PtInGe [Cmce, no. 64] | ML-PBEsol + SOC | bulk resistivity at room temperature 21.0 μΩ-cm
Li2MnBr6 [R-3] | ML-r2SCAN+rVV10 | electron band mass 2.33 mₑ
Al3Nb on amorphous HfSiO4 | ML-r²SCAN (remark: a learned potential made the glass) | unrelaxed work of adhesion 1.10 J m⁻²
ordered AlAs0.25P0.75 [R-3c, no. 167], calculated at 300 K | ML-r2SCAN+rVV10 | isotopically pure κ_ph 31.6 W/(m K)
Ca2Ni2In [C2/c] | ML-r²SCAN | intraband plasma frequency 2.80 eV
amorphous As0.21Sb0.38Se0.41 | ML-r2SCAN+rVV10 (remark: a learned potential made the glass) | dens. 5.29 g/cc
HfSe2 monolayer/NiTe2 interface | ML-r2SCAN+rVV10 | rigid work of separation 0.28 J m⁻²
Mn2Zn4FeNi3Pt10 [I41md] | ML-r²SCAN | bulk modulus B_0 207 GPa
Ba2SrIn6Au15 [P3m1, no. 156] | ML-r²SCAN | G-modulus 18.5 GPa
Ni4Sn3Sb [Pmm2] | ML-r2SCAN+rVV10 | estimated energy band gap 0.00 eV
YHf7Th8Pd8(0001) [P63/mmc, no. 194] | ML-r²SCAN | work function 3.18 eV
cubic ScPdSb(100) on top of hexagonal BaNiO3(10-10) | ML-r2SCAN+rVV10 with HSE06 band edges | hole barrier from the film into the substrate 2.79 eV